Values estimated by a neural network for known or invented materials (not simulated directly)

1. GePb₂Se₄Zn (#26): ML-HSE06+D3 mean atomic volume 25 Å^3/atom
2. Mo₃O₁₄Sb₂Sr (#11): ML-r²SCAN+U maximum phonon frequency 1018 cm⁻¹
3. Ag₄BaCd₂Zn₃ (#162): ML-r²SCAN N(EF) 0.37 per eV per atom
4. Au₃In₆SnSr (#129): ML-r²SCAN T_Debye 160 K
5. Sn₃Zr (#63): ML-r²SCAN (ρλ)_max (worst transport axis) 47 ×10⁻¹⁶ Ω m²
6. Ga₄LaSc₂ (#71): ML-r²SCAN interband ε2 at 1 eV 26
7. SrMg3Zn2 (P6/mmm): ML-r²SCAN plasma frequency along the direction where it is lowest 4.2 eV
8. AuScSe₂ (#156): ML-r²SCAN valence band DOS mass 1.0 m_e
9. Bi₁₀I₅La₃O₂₀Sb₂ (#123): ML-r²SCAN energy separation to the next conduction band 0.5 eV
10. AsAu₆Ca₁₂ (#204): ML-r²SCAN interband ε2 at 1 eV 29
11. SeZn₃ (#223): ML-r²SCAN specific heat capacity at constant volume cV (T = 298 K) 0.35 J g⁻¹ K⁻¹
12. CsP₅SiSr (#6): ML-r²SCAN with spin–orbit coupling valence-band spin splitting 0.1 meV
13. MgO₃₂Sr₁₆ (#10): ML-r²SCAN specific heat capacity at constant volume cV (T = 298 K) 0.52 J g⁻¹ K⁻¹
14. MgMnO2 (Pnma): ML-r²SCAN+U shifted to the HSE06 gap zero-frequency electronic birefringence Δn(0) 0.021
15. Fr3CsCo2Bi2S8 (Fddd): ML-r²SCAN θCW -341 K
16. La2Ni3SeSb4 (P-4m2): ML-r²SCAN width of the hyperbolic frequency range 0.00 eV
17. Al₉Mg₁₂Ni₃Pt₄Zn₄ (#44): ML-r²SCAN universal anisotropy index (5G_V/GR + KV/KR − 6) 0.3
18. calcium stannate (001)–yttrium(0001) interface: ML-r²SCAN+rVV10 (remark: this method failed a lab check) work of adhesion Wad (at most 2γ_metal) 2.5 J/m2
19. Ag₂As₂KLi₃ (#6): ML-r²SCAN shifted to the HSE06 gap optical absorption coefficient for vertical transitions at a wavelength of 589 nm 16 per μm
20. B₁₆H₈MgMnO₈ (#13): ML-r²SCAN+rVV10 and HSE06 infrared intensity sum 12335 km/mol
21. La4NiRh3 (Pmm2): ML-r²SCAN localized surface plasmon resonance quality factor −ε1/ε2 at 633 nm 0.1
22. Co₃S₃SeTe₄V (#8): ML-r²SCAN+rVV10 fraction of incident sunlight absorbed by an opaque specimen 53 %
23. GaInO₅Sr₂ (#36): ML-r²SCAN+rVV10 estimated change in band gap per unit volumetric strain -3.5 eV
24. V3CrAl3Si2 (P-62m): ML-r²SCAN N(EF) 0.54 per eV per atom